# Machine-learning estimates for known or invented materials

Q: What does ML-DFT (r2SCAN) give for amorphous SiO2/HfO2 with an oxide layer of 75% Ti and 25% Th (remark: a learned potential made the glass; this method failed a lab check; the HfO2 is largely crystalline)?
A: The change in threshold voltage is -0.14 V.

Q: What does ML-r²SCAN+rVV10 give for a Ca₂N contact to 1L SnSe?
A: The work of adhesion W_adh for rigid separation is 2.3 J m⁻².

Task: estimate the ML-DFT (r2SCAN) result for a hexagonal MoNTi₂(10-10) slab (P6₃/mmc, no. 194).
Answer: *CO adsorption energy ΔE from r2SCAN -2.7 eV

Q: What does ML-r²SCAN+rVV10 give for monoclinic Cs₂NaPbSTaTe₄ (C2, no. 5)?
A: The modulus of rigidity (G) is 6 GPa.

Task: estimate the ML-DFT (r2SCAN) result for trigonal AlRh₂Ti₄V (P3m1, no. 156).
Answer: B0 158 GPa

Task: estimate the ML-DFT (r2SCAN) result for the crystalline MoSc–amorphous SiO₂ interface (remark: a learned potential made the glass; this method failed a lab check).
Answer: effective work function 3.4 eV

Task: estimate the ML-r²SCAN+rVV10 result for amorphous 83TiO₂·17ZnO (remark: a learned potential made the glass).
Answer: density ρ 4.2 g/cc

Q: What does ML-DFT (r2SCAN) give for orthorhombic Ag₈MgS₆Se₅Sn₃ (Pmm2, no. 25) (remark: without LO-TO splitting)?
A: The maximum zone-center phonon frequency (no LO-TO splitting) is 355 cm^-1.

Q: What does ML-r²SCAN+U and HSE06 give for monoclinic CuNi₄O₅ (C2/m, no. 12)?
A: The static dielectric constant ε0 is 13.

Task: estimate the ML-r²SCAN with HSE06 band edges result for the Si(111)/NbNi₃ interface, with segregated N (remark: this method failed a lab check).
Answer: Ec − EF at the interface 0.6 eV

Q: What does ML-DFT (r2SCAN) give for monoclinic Au₂O₆Te (Pc, no. 7)?
A: The hole mass is 5 m_e.

Task: estimate the ML-hybrid DFT (HSE06) result for trigonal GaPb₅Pt₃Sr (P-3m1, no. 164).
Answer: predicted bandgap 0.0 eV

Q: What does ML-DFT (r2SCAN) give for a tetragonal Be₈Fe₄Zr(116) slab (I4/mmm, no. 139)?
A: The surface energy is 2.5 J m⁻².

Q: What does ML-DFT (r2SCAN) give for rhombohedral CuScTe₂ (R3m, no. 160)?
A: The electronic dielectric permittivity εel (r2SCAN meta-GGA) is 13.

Q: What does ML-hybrid DFT (HSE06) give for the (130) surface of CdGe2Se4 (Pnnm) (from the bulk band edges)?
A: The E_vac − E_VBM is 5.8 eV.

Q: What does ML-DFT (r2SCAN) give for monoclinic Hf₃K₂La₂O₁₀ (P2₁/c, no. 14)?
A: The B0 is 95 GPa.

Q: What does ML-r²SCAN+D4 give for a rhombohedral AlSiTe(0001) slab (R-3m, no. 166)?
A: The E_vac − E_VBM is 5.0 eV.

Task: estimate the ML-DFT (r2SCAN) result for amorphous 41.8Al₂O₃·52.5SiO₂·5.7ZrO₂ (remark: a learned potential made the glass).
Answer: εs 6.9

Q: What does an ML model of a dielectric-dependent hybrid + SOC give for the junction between BiAlxSc1−xO3 (x = 0.5) and CaTiO3, coherently strained to (001)-oriented Ba0.5Ca0.5Zr0.75Ti0.25O3 (remark: this method failed a lab check)?
A: The valence-band edge of BiAl₀.₅Sc₀.₅O₃ above that of CaTiO₃ is 0.4 eV.

Q: What does ML-r²SCAN and r²SCAN+rVV10 give for NaZn2In4Cl15 (P-1)?
A: The high-frequency dielectric constant is 3.1.

Q: What does ML-HSE06 + SOC give for GaN/In0.1875Ga0.8125N on In0.125Ga0.875N(0001) (remark: this method failed a lab check)?
A: The conduction-band edge of In₀.₁₈₇₅Ga₀.₈₁₂₅N above that of GaN is -0.5 eV.

Q: What does ML-r²SCAN+rVV10 with HSE06 band edges give for a Co(0001)/CeO₂(111) (fluorite structure) stack?
A: The Ec − EF at the interface is 0.8 eV.

Task: estimate the ML model of a dielectric-dependent hybrid + SOC result for KNbO3/KTa0.75Nb0.25O3 on Ba0.5Sr0.5TiO3(001) (remark: this method failed a lab check).
Answer: conduction-band edge of KTa₀.₇₅Nb₀.₂₅O₃ above that of KNbO₃ 0.4 eV

Q: What does ML-DFT (r2SCAN) give for trigonal Au₆Bi₂Ca (P-3m1, no. 164)?
A: The predicted bandgap is 0.0 eV.

Q: What does ML-r²SCAN+rVV10 give for bilayer Sb2TeSe2 (remark: this method failed a lab check)?
A: The work of separation is 0.31 J m⁻².

Q: What does ML-DFT (r2SCAN) give for orthorhombic Ag₂Al₅Ti (Pmm2, no. 25)?
A: The formation energy per atom is -0.2 eV per atom.

Q: What does ML-r²SCANh give for monoclinic Al₂₄O₄₈Si₅Ti (P2/m, no. 10)?
A: The predicted bandgap is 3.9 eV.

Q: What does an ML model of a dielectric-dependent hybrid + SOC give for the β-AlGaO₃/β-(InₓGa₁₋ₓ)₂O₃ (x = 0.25) heterojunction on a (001) β-Al₀.₅Ga₁.₅O₃ substrate (remark: this method failed a lab check)?
A: The valence-band edge of β-AlGaO₃ above that of β-In₀.₅Ga₁.₅O₃ is -0.3 eV.

Task: estimate the ML-DFT (r2SCAN) result for the crystalline HfNb–amorphous ZrO₂ interface, with 7 O/nm² at the interface (remark: a learned potential made the glass).
Answer: work of adhesion Wad for rigid separation 3.2 J m⁻²

Task: estimate the ML-r²SCAN+rVV10 result for P42/mnm RuO2(100) on Pm-3m BaSnO3(110) (remark: this method failed a lab check).
Answer: work of separation 2.0 J m⁻²

Q: What does ML-r²SCAN+U give for a trigonal O₈Sr₃Ti₂V(0001) slab (P-3m1, no. 164) (from the bulk band edges)?
A: The E_vac − E_VBM is 2.6 eV.

Q: What does ML-DFT (r2SCAN) give for monoclinic B₂FeTi₈ (C2/m, no. 12)?
A: The intraband plasma frequency is 1.8 eV.